Estimates from a network trained on simulations for known or invented materials (not first-principles results).

With ML-DD-RSH-CAM, we obtain for a selenium vacancy defect (Vac_{Se}) in Ag2InBSe4 in I-4 (remark: further charges may be stable) an acceptor level (0/-1) above Ev of 1.80 eV. With ML-HSE06 hybrid DFT, we obtain for Zn vacancy in CdZnS2 in Pmn21 (remark: further charges may be stable) an acceptor level (0/-1) above Ev of 0.93 eV. Calculations on an aluminum vacancy defect (Vac_{Al}) in AlTaO4 in P2/c with ML-HSE06 hybrid DFT (remark: further charges may be stable) yield an acceptor level (0/-1) above Ev of 1.36 eV. With ML-r2SCAN with HSE06 band edges, we obtain for a silver substitutional on magnesium (Ag_{Mg}) in Mg3ZnO4 in P-43m (remark: further charges may be stable) an acceptor level (0/-1) above Ev of 2.65 eV. With ML-DD-RSH-CAM, we obtain for a gallium substitutional on germanium (Ga_{Ge}) in Ge7Si9 in Pm (remark: further charges may be stable) an acceptor level (0/-1) above Ev of 0.00 eV. With ML-HSE06 hybrid DFT, we obtain for an indium vacancy defect (Vac_{In}) in ZnInHfN3 in R-3m (remark: further charges may be stable) an acceptor level (0/-1) above Ev of 0.61 eV. Calculations on an antimony substitutional on tin (Sb_{Sn}) in MgZnSn2As4 in I-4 with ML-r2SCAN+rVV10 with HSE06 band edges (remark: further charges may be stable) yield an acceptor level (0/-1) above Ev of 1.25 eV. With ML-HSE06 hybrid DFT, we obtain for a nitrogen substitutional on sulfur (N_{S}) in ZnAl4Sb4S in Fmm2 (remark: further charges may be stable) an acceptor level (0/-1) above Ev of 0.00 eV. Calculations on an indium substitutional on germanium (In_{Ge}) in SnGeO4 in I41md with ML-r2SCAN with HSE06 band edges (remark: further charges may be stable) yield an acceptor level (0/-1) above Ev of 0.73 eV. Calculations on a zinc substitutional on hafnium (Zn_{Hf}) in Y2Hf2O5Se2 in I4/mmm with ML-r2SCAN with HSE06 band edges (remark: further charges may be stable) yield an acceptor level (0/-1) above Ev of 0.14 eV. With ML-r2SCAN with HSE06 band edges, we obtain for a vanadium substitutional on zirconium in La2Zr2O7 pyrochlore (remark: further charges may be stable) an acceptor level (0/-1) above Ev of 3.41 eV. With ML-r2SCAN with HSE06 band edges, we obtain for a fluorine substitutional on sulfur (F_{S}) in Hf2N2S in Immm (remark: further charges may be stable) an acceptor level (0/-1) above Ev of 2.85 eV. Calculations on an indium substitutional on germanium (In_{Ge}) in Ge2SeS in P21/m with ML-HSE06 hybrid DFT (remark: further charges may be stable) yield an acceptor level (0/-1) above Ev of 0.48 eV. Calculations on an aluminum substitutional on phosphorus (Al_{P}) in CdP2 in Pna21 with ML-r2SCAN with HSE06 band edges (remark: further charges may be stable) yield an acceptor level (0/-1) above Ev of 0.96 eV. Calculations on a molybdenum substitutional on zinc (Mo_{Zn}) in Zn2Si2AsP3 in C2 with ML-HSE06 hybrid DFT (remark: further charges may be stable) yield an acceptor level (0/-1) above Ev of 1.62 eV. Calculations on a praseodymium substitutional on lithium (Pr_{Li}) in LiTlHgF6 in P-31c with ML-HSE06 hybrid DFT (remark: further charges may be stable; 4f levels left out) yield an acceptor level (0/-1) above Ev of 3.44 eV.